{"formula": "junction between ZnxCd1−xSe (x = 0.6875) and InxGa1−xAs (x = 0.5625) on Zn0.75Cd0.25Se(001)", "xc": "ML-HSE06 + SOC", "remark": "this method failed a lab check", "hole barrier from the first layer into the second [eV]": -0.9}
{"formula": "junction between InAs and InxAl1−xP (x = 0.6875) on GaAs0.125Sb0.875(001)", "xc": "ML-HSE06 + SOC", "remark": "this method failed a lab check", "hole barrier from the first layer into the second [eV]": 0.3}
{"formula": "In0.1875Ga0.8125Sb/Al0.3125Ga0.6875As0.4375Sb0.5625 on GaSb(001)", "xc": "ML-HSE06 + SOC", "remark": "this method failed a lab check", "hole barrier from the first layer into the second [eV]": 0.3}
{"formula": "junction between InAs and Al0.25Ga0.75As0.5Sb0.5 on InAs0.0625P0.9375(001)", "xc": "ML-HSE06 + SOC", "remark": "this method failed a lab check", "hole barrier from the first layer into the second [eV]": -0.1}
{"formula": "Ge0.875Sn0.125/In0.0625Ga0.9375As0.5625Sb0.4375 on Ge(110)", "xc": "ML-HSE06 + SOC", "remark": "this method failed a lab check", "hole barrier from the first layer into the second [eV]": 0.2}
{"formula": "junction between Hg0.4375Zn0.5625S0.875Te0.125 and Ge1−xSnx (x = 0.125) on Sn0.25Ge0.75(001)", "xc": "ML-HSE06 + SOC", "remark": "this method failed a lab check", "hole barrier from the first layer into the second [eV]": -1.1}
{"formula": "junction between GaAs1−xPx (x = 0.625) and Al0.875Ga0.125As0.3125P0.6875 on GaAs(001)", "xc": "ML-HSE06 + SOC", "remark": "this method failed a lab check", "hole barrier from the first layer into the second [eV]": 0.5}
{"formula": "junction between InxAl1−xAs (x = 0.375) and InxGa1−xAs (x = 0.625) on InP(001)", "xc": "ML-HSE06 + SOC", "remark": "this method failed a lab check", "hole barrier from the first layer into the second [eV]": -0.3}